Estimates from a network trained on simulations for known or invented materials (not simulated directly):

Crystal  Symmetry  Functional  Result
TiPbKCsO4  R3  ML-r²SCAN  r2SCAN electronic dielectric constant 3.33
PdSi on diamond(110)  -  ML-r²SCAN  interfacial energy γ 3.92 J/m2